Estimated by a model fitted to DFT

wurtzite AlN [P63mc], H at an interstitial site with Mo on the Al sublattice as its nearest neighbour by ML-estimated HSE06 -> binding energy (positive if they attract) (Mo_Al(+2) + H_i(+1) → Mo_Al–H_i(+3)) -1.06 eV
monoclinic HfO2, La-on-Hf substitution adjacent to interstitial Be by surrogate HSE06 -> charge-conserving binding energy for La_Hf(0) + Be_i(+2) → La_Hf–Be_i(+2) 0.29 eV